ML estimates for possibly hypothetical materials:

Task: estimate the ML-HSE06 result for Al1 N2 Y1 (space group I-42d).
Answer: clamped-ion dielectric permittivity ε(∞) 5.3